Neural-network predictions for known or invented materials (not calculations).

Within ML-r2SCAN, trigonal YAlN2 (P3_121) is found to have a bulk modulus of 162 GPa.
tetragonal NaBiTiO4 (I4_1md) was studied in ML-r2SCAN, where its bulk modulus equals 80 GPa.
Within ML-DD-RSH-CAM, a v_Sr center in orthorhombic Sr3BiAs (Pmmn) (remark: further charges may be stable) is found to have a (−1/0) charge transition level above the VBM of 0.17 eV.
bilayer FeO(OH) was studied in ML-r2SCAN+rVV10 (remark: this method failed a lab check), where its energy per unit area required to separate the layers equals 0.912 J/m².
Bi2Se3 monolayer/NiSi2(110) was studied in ML-r2SCAN+rVV10 with HSE06 band edges (remark: this method failed a lab check), where its n-type SBH equals -0.69 eV.
A Ge_P center in orthorhombic Zn7P10 (Fdd2) was studied in ML-HSE06 (remark: further charges may be stable), where its (−1/0) charge transition level above the VBM equals 0.51 eV.
monoclinic Ba2SrNdAsO8 (Cm) was studied in ML-HSE06 (remark: 4f levels left out), where its predicted E_gap equals 4.75 eV.
Nb2AlC on top of c-BN(001) was studied in ML-r2SCAN with HSE06 band edges (remark: this method failed a lab check), where its n-type SBH equals 2.71 eV.
Within ML-r2SCAN, hexagonal ZrMn6In6 (P6/mmm) (remark: without LO-TO splitting) is found to have a highest-frequency Γ mode without LO–TO splitting of 237 cm⁻¹.
Within ML-r2SCAN, tetragonal InZn2 (I4/mmm) is found to have a plasma frequency of 9.41 eV.
V and Zr on each other's sites in cubic ZrV2 (Fd-3m) (charge: 0) was studied in ML-r2SCAN, where its formation energy of a pair of neighbouring anti-site defects equals 1.01 eV.
Si0.125Ge0.875/Si0.34375Ge0.65625 on GaAs(110) was studied in ML-HSE06+SOC (remark: this method failed a lab check), where its Ev(Si0.125Ge0.875) - Ev(Si0.34375Ge0.65625) equals 0.14 eV.
orthorhombic Sr6Ga2Sn (Immm) was studied in ML-r2SCAN, where its plasma frequency equals 1.67 eV.
the junction between InGaP (In content 18.75%) and SiGe (Ge content 96.875%) grown on GaAs(001) was studied in ML-HSE06+SOC (remark: this method failed a lab check), where its Ev(In0.1875Ga0.8125P) - Ev(Si0.03125Ge0.96875) equals -0.88 eV.
the Na(110)–BaO(110) interface was studied in ML-r2SCAN+rVV10 (remark: this method failed a lab check), where its reversible work per unit area to separate the interface into two free surfaces equals 0.71 J/m².
Within ML-r2SCAN, monoclinic LuFeGe (Cm) is found to have a bulk modulus of 98 GPa.
Within an ML model of a learned potential, amorphous Ge31Si9Se60 is found to have a density ρ of 4.12 g/cm³.
Within ML-r2SCAN, rhombohedral K2Sb4O11(01-12) surface (R-3c) is found to have an ionization potential (IP) of 5.96 eV.
A K_Ba center in hexagonal BaGa(AlO3)F2 (P6_3/m) was studied in ML-r2SCAN with HSE06 band edges (remark: further charges may be stable), where its (−1/0) charge transition level above the VBM equals 1.35 eV.
monoclinic Tb5Ti5Si2Sb5 (Cm) was studied in ML-r2SCAN+rVV10, where its modulus of rigidity (G) equals 56 GPa.
amorphous 38.2B2O3·30.9SiO2·22.1CaO·8.8Al2O3 was studied in ML-r2SCAN (remark: a learned potential made the glass), where its dielectric constant κ (static) equals 5.52.
orthorhombic Ca3AlAs3 (Cmce) (at 300 K) was studied in ML-r2SCAN, where its isotopically pure lattice thermal conductivity equals 2.09 W/mK.
Within ML-r2SCAN, a-Si0.61Sr0.23Y0.16O0.917N0.516 (remark: a learned potential made the glass) is found to have a predicted bandgap with tail states of 3.40 eV.
Within ML-r2SCAN, tetragonal YPdGa2Cr4 (P4/mmm) is found to have a bulk modulus of 94 GPa.